the PbTiO₃–LaScO₃ heterointerface, strained to KTa₀.₅Nb₀.₅O₃ (001) was studied in an ML model of a dielectric-dependent hybrid with spin–orbit coupling (remark: this method failed a lab check), where its electron barrier from the first layer into the second equals 2.80 eV.

Pnma SrCaSi(100) on Cmcm SnSe(010), fit 2 was studied in ML-r²SCAN+rVV10 (remark: this method failed a lab check), where its work of separation equals 0.99 J/m².

Within ML-r²SCAN with HSE06 band edges, CrP₂ in contact with 6H-SiC(0001) (remark: this method failed a lab check) is found to have an electron barrier of 0.58 eV.

Within ML-r²SCAN+rVV10, monolayer PtS2 on WSi2(110) is found to have a unrelaxed work of separation of 1.43 J/m².